Surrogate-model predictions for materials that may not exist (not calculations)

C14H13N3O6 (P21, No. 4) / ML-hybrid DFT (HSE06) / predicted band gap: 3.09 eV
Tc in Cu at 900 K / ML-DFT (r2SCAN) / free energy of segregation to grain boundaries: -0.29 eV
Sr6Hf2Au (P-31m, No. 162) / ML-DFT (r2SCAN) / shear modulus: 9.8 GPa
ordered MgSiAs1.5P0.5 (C2, No. 5), Eu_Mg, in the growth that favours it most / ML-r2SCAN with HSE06 band edges (remark: further charges may be stable) / formation energy with Fermi level in mid gap: 1.54 eV